Properties predicted by machine learning

Formula  Symmetry  Functional  Remark  Estimated electronic band gap [eV]
PdCr4S8  P63/mmc  ML-HSE  -  0.00
Sm2TeO6  P1, triclinic  ML-HSE  4f levels left out  4.80